SrAl2O4 (Pnma), interstitial Al, in the growth that favours it most by ML-r2SCAN with HSE06 band edges (remark: further charges may be stable) -> formation energy for E_F in the middle of the band gap 3.8 eV
Sr3Ce2PuN6 (C2/m) by ML-DFT (r2SCAN) -> electron band mass 9 m_0
melt-quenched amorphous Si43Sb31Te26 by ML-r2SCAN with HSE06's shift (remark: a learned potential made the glass; this method failed a lab check) -> estimated Tauc optical gap 0.6 eV
Zr8C4N3 (C2/m) by ML-r2SCAN+rVV10 -> B_0 223 GPa